A fitted model's guesses

## PtPb$_{4}$/Ge(001) interface
ML-r2SCAN meta-GGA results
interfacial energy: 0.59 J/m²

## Si$_{3}$N$_{4}$(10-10) (P31c)/SiO$_{2}$(10-11) (P3$_{2}$21) heterojunction, lattice match 4
ML-r2SCAN+rVV10 with HSE06 band edges results
valence-band edge of Si$_{3}$N$_{4}$ above that of SiO$_{2}$: 2.38 eV

## RbHoSe$_{2}$(0001) (R-3m)/SrN$_{2}$O$_{6}$(111) (Pa-3) heterojunction
ML-r2SCAN+rVV10 with HSE06 band edges results
remark: 4f levels left out
valence-band edge of RbHoSe$_{2}$ above that of SrN$_{2}$O$_{6}$: 5.09 eV

## Th$_{5}$Sc$_{2}$BiSb$_{2}$Te$_{6}$ (P4mm, tetragonal)
ML-r2SCAN+rVV10 results
incompressibility: 75 GPa